1. film of Ta2Co on diamond(001): ML-r2SCAN interface energy E_int 3.57 J m⁻²
2. Co2Si on Si(001), with segregated Sn: ML-r2SCAN interface energy E_int 0.78 J m⁻²
3. film of V3Pt on InP(001): ML-r2SCAN interface energy E_int 0.49 J m⁻²
4. Nb3Pb on c-BN(110): ML-r2SCAN interface energy E_int 3.29 J m⁻²
5. film of Gd3Si5 on ZnO(000-1): ML-r2SCAN interface energy E_int -3.69 J m⁻²
6. film of ScAs on Si(110), with Zn segregated at the interface: ML-r2SCAN interface energy E_int 1.08 J m⁻²
7. film of HfCo2 on Ga2AsP(001): ML-r2SCAN interface energy E_int 0.68 J m⁻²
8. film of Pt3In on GaN(10-10): ML-r2SCAN interface energy E_int 1.25 J m⁻²
9. film of Pt3In on AlGaSb2(001): ML-r2SCAN interface energy E_int -0.54 J m⁻²
10. film of LaIr5 on InP(110): ML-r2SCAN interface energy E_int -0.81 J m⁻²
11. film of YRh on Ge(110): ML-r2SCAN interface energy E_int -0.24 J m⁻²
12. NiB on InAs(110): ML-r2SCAN interface energy E_int 0.95 J m⁻²